Estimated by a model fitted to DFT

ML-r2SCAN+rVV10 predicts that Pnnm nickel diantimonide (010) deposited on Fd-3m LuRh2 (100) has a work of separation of 3.05 J m-2.